Estimated by a model fitted to DFT

According to ML-r²SCAN+rVV10, cubic KMnF3(111) on a trigonal CaMg2As2(0001) substrate has a work of separation of 0.97 J/m².
According to ML-r²SCAN+rVV10, trigonal CaSb2O6(11-20) on an orthorhombic Ca2Ge(100) substrate has a work of separation of 2.14 J/m².